Properties predicted by machine learning for materials that may not exist

Lu2O7SbSc in Imma / ML-r2SCAN / mh* (∥ c) 3 mₑ
KLiCo2Br8 in P-3 / ML-r²SCAN+U+rVV10 / mh* (∥ c) 5 mₑ
O10Si2SnSr2Zr in P-1 / ML-r2SCAN / mh* (∥ c) 2.3 mₑ
Br2Fr in I4/mmm / ML-r²SCAN+rVV10 / mh* (∥ c) 0.5 mₑ